Ru2P contact on Cd2SeTe(110)
functional: ML-r2SCAN with HSE06 band edges
remark: this method failed a lab check
Ec − EF at the interface: -0.04 eV

melt-quenched amorphous Si0.75La0.25OxNy (N/(N+O) = 0.18)
functional: ML-r2SCAN meta-GGA
remark: a learned potential made the glass
estimated band gap Eg including band-tail states: 3.59 eV

rhombohedral ordered In0.5Al0.5Sb(11-20) slab in R3m
functional: ML-r2SCAN+rVV10
ionization energy: 4.95 eV

trigonal VGeSi in P3_212
functional: ML-r2SCAN meta-GGA
bare plasma frequency ωpl: 2.73 eV